Approximate values from a learned model for real and hypothetical materials (not first-principles results)

Calculations on Sc$_{12}$Co$_{6}$Sr (Im$\bar{3}$, No. 204) with ML-DFT (r2SCAN) yield a Poisson ratio of 0.292.
Calculations on Lu5Ru2 (C2/c) with ML-DFT (r2SCAN) yield a Poisson ratio of 0.320.